Surrogate-model predictions

{"compound": "o-hafnium oxide", "space_group": "Pca21, no. 29", "system": "substitutional lutetium impurity at the hafnium site paired with a substitutional lutetium impurity at the hafnium site", "method": "ML-estimated HSE06", "pairing energy (Lu_Hf× + Lu_Hf× -> (Lu_Hf-Lu_Hf)×, positive = bound) [eV]": 0.73}
{"compound": "theta-Al2O3", "space_group": "C2/m", "system": "Ag on Al's site next to interstitial Cr", "method": "surrogate HSE06", "pairing energy (Ag_Al× + Cr_i•• -> (Ag_Al-Cr_i)••, positive = bound) [eV]": 2.22}
{"compound": "zinc-blende silicon carbide", "system": "substitutional oxygen impurity at the carbon site paired with a substitutional chlorine impurity at the carbon site", "method": "ML-predicted HSE06", "pairing energy (neutral defects, positive = bound) [eV]": 1.1}